formula & space group & system & method & remark & result \\
\hline
In$_{0.5}$Al$_{0.1875}$Ga$_{0.3125}$As–Al$_{0.125}$Ga$_{0.875}$As$_{0.3125}$Sb$_{0.6875}$ heterointerface, coherently strained to (001)-oriented AlAs$_{0.55}$Sb$_{0.45}$ & - & - & ML-HSE06+SOC & this method failed a lab check & hole barrier from the first layer into the second -0.61 eV \\
BaNi4Au8 & I4/mmm & neutral Ba vacancy, Ba-rich & ML-r2SCAN meta-GGA & - & formation energy 3.55 eV \\